# Approximate values from a learned model for known or invented materials

ML-DFT (r2SCAN) run on La2Pt4IrSb3 (space group P-4m2) finished: imaginary part of the interband dielectric function at 1 eV = 25
ML-DFT (r2SCAN) run on intermetallic BaRh₉Zn₃ (space group P6₃/mmc) finished: imaginary part of the interband dielectric function at 1 eV = 57
ML-DFT (r2SCAN) run on intermetallic AgGa₄Al₇ (space group P-3m1) finished: imaginary part of the interband dielectric function at 1 eV = 83
ML-DFT (r2SCAN) run on nickel cobalt silicide (Ni₅CoSi₂) (space group Pbam) finished: imaginary part of the interband dielectric function at 1 eV = 58
ML-DFT (r2SCAN) run on intermetallic Y₃Ni₂Sn₄ (space group C2/m) finished: imaginary part of the interband dielectric function at 1 eV = 24
ML-DFT (r2SCAN) run on intermetallic CaMg₉Ga₃ (space group C2/m) finished: imaginary part of the interband dielectric function at 1 eV = 62
ML-DFT (r2SCAN) run on intermetallic HfV₂Mo (space group P4mm) finished: imaginary part of the interband dielectric function at 1 eV = 41
ML-DFT (r2SCAN) run on Pd₄Cu₃Fe₅Be₃Ti (space group R-3m) finished: imaginary part of the interband dielectric function at 1 eV = 42
ML-DFT (r2SCAN) run on intermetallic SrPdInSn₂ (space group I-4m2) finished: imaginary part of the interband dielectric function at 1 eV = 23
ML-DFT (r2SCAN) run on intermetallic Ca₂Sn₁₇ (space group R-3m) finished: imaginary part of the interband dielectric function at 1 eV = 72
ML-DFT (r2SCAN) run on tantalum zirconium carbide (TaZrC) (space group Pnma) finished: imaginary part of the interband dielectric function at 1 eV = 23
ML-DFT (r2SCAN) run on intermetallic LaSc₂Au₆ (space group P6/mmm) finished: imaginary part of the interband dielectric function at 1 eV = 29